Machine-learning estimates, not calculations

SiGe, ordered as zinc blende (the real alloy is random), S interstitial, q = +2 by ML-estimated HSE06 → migration barrier 1.41 eV
ZrO2 in P42/nmc, C migration by the interstitial mechanism, tetragonal, charge -2 by ML-r2SCAN → activation energy for migration 1.48 eV